These calculated values have been blurred a little, so none is exact.

Our approximate DFT (r2SCAN) estimate of the lowest energy found relative to the nearest pair (charge -2, 3.64 Å apart) for a nitrogen substitutional on oxygen paired with a nitrogen substitutional on oxygen (N$_{\mathrm{O}}$–N$_{\mathrm{O}}$) in bixbyite Sc$_{2}$O$_{3}$ is -0.2 eV.
For a germanium substitutional on silicon paired with a potassium interstitial (Ge$_{\mathrm{Si}}$–K$_{\mathrm{i}}$) in low quartz (SiO$_{2}$) (remark: the host may rearrange around Ge_Si–K_i(-1)), the transition level above valence band (+1/-1) at the approximate hybrid DFT (HSE06) level of theory is about 5.29 eV.
With the approximate r2SCAN+rVV10 with HSE06 band edges functional, the electron barrier for 1L-PtTe$_{2}$/RhTe$_{2}$ (remark: this method failed a lab check: a barrier's change between two contacts, against spectra) works out to about 0.69 eV.
In the approximate r2SCAN+rVV10 with HSE06 band edges description of a hexagonal Ta$_{2}$AlC (0001) contact to cubic PbSe (100) (remark: this method failed a lab check: a barrier's change between two metals on one substrate), the electron barrier is -0.37 eV.
